ML estimates for known or invented materials:

Calculations on the (001) surface of KNd4Se3 (space group P4/mmm) with ML-DFT (r2SCAN) yield a workfunction of 2.0 eV. Calculations on In0.1875Al0.6875Ga0.125As/In0.3125Ga0.6875P on InP(001) with ML-HSE06 + spin-orbit coupling (remark: this method failed a lab check) yield a valence-band offset (In0.1875Al0.6875Ga0.125As minus In0.3125Ga0.6875P) of -0.1 eV. With ML-r2SCAN+rVV10, we obtain for the (010) surface plane of K10MnPo2P6 (space group P2/c) (from the bulk band edges) an E_vac − E_VBM of 2.2 eV. Calculations on Si2As20Te78 glass (at.%) with ML-r2SCAN+D3 (remark: a learned potential made the glass) yield a formation energy of 0.1 eV per atom.